Surrogate-model predictions for real and hypothetical materials

We ran ML-r²SCAN on BiCd₂O₂(PO₄) [Cmc2₁] and found that its m*h,∥c is 2.8 m_e.
When interstitial Ag in Ag3SbTe3 [Pnma] (in the growth that favours it most) is calculated with ML-r2SCAN with HSE06 band edges (remark: further charges may be stable), the E_form at the VBM (q = -1) is 2.0 eV.